# Estimates from a network trained on simulations for possibly hypothetical materials (not simulated directly)

Calculations on IrK2C2 in P-3m1 with ML-DFT-r2SCAN yield a shear modulus of 18.9 GPa.
With ML-r2SCAN+U, we obtain for Fe2LaWO6 in P21/m a hole mass of 7.6 m_e.
With ML-DFT-r2SCAN, we obtain for ordered Y2Zn0.5Cd0.5Sn2 in C2/m an estimated band gap of 0.00 eV.
Calculations on a-Fe–Ni–B (86 at.% Fe, 4 at.% Ni and 10 at.% B) with ML-DFT-r2SCAN (remark: a learned potential made the glass) yield a formation energy of 0.08 eV/atom.
With an ML model of a dielectric-dependent hybrid + spin-orbit coupling, we obtain for the β-In0.25Ga1.75O3/β-Al1.25In0.25Ga0.5O3 interface grown on β-AlGaO3(010) (remark: this method failed a lab check) a hole barrier from the first layer into the second of 0.15 eV.
Calculations on Ca3LaPd4 in P4/mmm with ML-DFT-r2SCAN yield a plasma frequency of 4.14 eV.
With ML-DFT-r2SCAN, we obtain for the interface between Ca2In and ZnTe (001) an interface energy of -1.75 J/m².
Calculations on MoY6N12 in R-3 with ML-DFT-r2SCAN (remark: without LO-TO splitting) yield a top optical phonon of 1167 cm-1.
With ML-DFT-r2SCAN, we obtain for a neutral Zn vacancy in Ca2ZnAsP in P21/m (Zn-rich) a defect formation energy of 1.73 eV.
Calculations on K3Na9Al4O12 in P-1 with ML-DFT-r2SCAN yield a static permittivity of 8.2.
With ML-DFT-r2SCAN, we obtain for the (105) facet of NiSr2N2 in I4/mmm an ionization energy of 3.14 eV.
Calculations on ordered Cd0.125Hg0.875Te0.875S0.125 in F-43m with ML-r2SCAN+rVV10 yield a shear modulus of 12.4 GPa.
With ML-r2SCAN+rVV10, we obtain for SrMg2As2 (10-11)/In4Sn3O12 (100) (remark: this method failed a lab check) a work of separation of 1.61 J/m².
With ML-r2SCAN+U, we obtain for MoCuO4 in C2/m a mean electron mass of 8.8 m_e.
Calculations on Fm-3m YH2(111) on R-3m KSmS2(0001), fit 4 with ML-r2SCAN+rVV10 (remark: this method failed a lab check) yield a work of separation of 0.19 J/m².
Calculations on La4Te3 in R-3m with ML-r2SCAN+rVV10 yield an estimated band gap of 0.00 eV.
Calculations on the Te_Se + Se_Te antisite pair in ordered HgSe0.5Te0.5 in I-42d (charge: 0) with ML-DFT-r2SCAN yield an energy to exchange two nearby atoms of 0.21 eV.
With ML-DFT-r2SCAN, we obtain for HfPt7Sn2 in I4/mmm a bulk modulus of 194 GPa.
With ML-DFT-r2SCAN, we obtain for the (11-21) facet of Mn3N in P6322 a work function of 4.05 eV.
With ML-RPBE, we obtain for the (10-11) facet of NiMn2Y4Te3 in P-6m2 an adsorption energy of H by RPBE of -0.78 eV.
With ML-r2SCAN and r2SCAN+rVV10, we obtain for Al2Mg3S6 in R3 a static permittivity of 6.6.
Calculations on non-crystalline zirconium titanium tantalum oxide (Ti/(Zr+Ti+Ta) = 0.4, Ta/(Zr+Ti+Ta) = 0.04) with ML-r2SCAN+rVV10 (remark: a learned potential made the glass) yield a Young's modulus of 132 GPa.
With ML-r2SCAN+rVV10, we obtain for monolayer SnS2/NbC (100) a unrelaxed work of separation of 1.09 J/m².
With ML-DFT-r2SCAN, we obtain for the a-SiO2–ZrY interface (remark: a learned potential made the glass; this method failed a lab check) an effective work function of 3.23 eV.